# Neural-network predictions for possibly hypothetical materials (not first-principles results)

| Compound | Space group | Theory | Remark | Predicted energy gap [eV] |
|---|---|---|---|---|
| Mg4ZnH2OsWO9 | P2_1/c | ML-HSE06 | - | 1.62 |
| Ga2Se | P21/c | ML-HSE06 | - | 0.04 |
| Hf2Ta2O9 | Pmmn | ML-HSE06 | - | 4.39 |
| ZrFeSi2Pd | P4/mmm | ML-HSE06 | - | 0.00 |
| Rb2KNbS4 | Fddd | ML-HSE06 | - | 3.35 |
| SrMg2Sc6O12 | P-6 | ML-HSE06 | - | 4.72 |
| CaV7Cu5Sb2O24 | P1 | ML-HSE06 | - | 1.37 |
| Li4ZnNiO6 | C2 | ML-HSE06 | - | 1.94 |
| MgZn3S4 | P-43m | ML-GW (G₀W₀@r2SCAN) | - | 4.06 |
| IrSeI2 | C2/m | ML-HSE06 | - | 1.45 |
| NdSCl | P2_1/c | ML-HSE06 | 4f levels left out | 3.51 |
| Si3Bi8Te7As4S14 | P21 | ML-HSE06 | - | 1.21 |